| formula | space group | case | theory | remark | result |
|---|---|---|---|---|---|
| GaSb₀.₅As₀.₅/In₀.₁₈₇₅Al₀.₀₆₂₅Ga₀.₇₅As (substrate: In₀.₃₁₂₅Ga₀.₆₈₇₅As(110)) | - | - | ML-HSE06+SOC | this method failed a lab check | VBM of the first layer relative to the second layer 0.50 eV |
| YCu₂/InAlP₂(001) metal-semiconductor junction | - | - | ML-r²SCAN with HSE06 band edges | this method failed a lab check | electron barrier height 0.78 eV |
| Sc₂Ge₄Ir₂O₁₃ | I-42d, #122 | - | ML-r²SCAN+U | - | formation energy -2.06 eV/atom |
| LaNi₃/ZnSe(110) metal-semiconductor junction | - | - | ML-r²SCAN with HSE06 band edges | this method failed a lab check | electron barrier height 0.45 eV |
| Dy₄Tc₃GeO₁₄ | Fd-3m, #227 | - | ML-r²SCAN+rVV10 | - | valence-band hole effective mass 2.75 m0 |
| AgGe₂ErSe₂ | Cmc2₁, #36 | - | ML-r²SCAN+rVV10 | 4f levels left out | predicted band gap 0.00 eV |
| Sr₂NiGe₃ | P6/mmm, #191 | Ge vacancy (v_Ge) diffusion, path: the easiest | ML-r²SCAN on a learned potential's paths | - | activation barrier for hopping 1.11 eV |
| Fm-3m NaCl(100) on Cmc21 Bi2GeO5(110) | - | - | ML-r²SCAN+rVV10 | this method failed a lab check | separation work 0.39 J/m2 |